ML estimates for materials that may not exist:

monoclinic CrTaMoO₆ (C2/c) by ML-r2SCAN+U => effective mass of electrons 2.00 m_0